Machine-learning estimates for known or invented materials:

compound  symmetry  functional  result
P41212 TeO2(100) covered by F-43m AlP(111)A, fit 2  -  ML-r²SCAN+rVV10 with HSE06 band edges  barrier height for holes going from the film to the substrate 1.3 eV
La2PtBiSb  R3m  ML-r²SCAN+D4  estimated energy gap 0.0 eV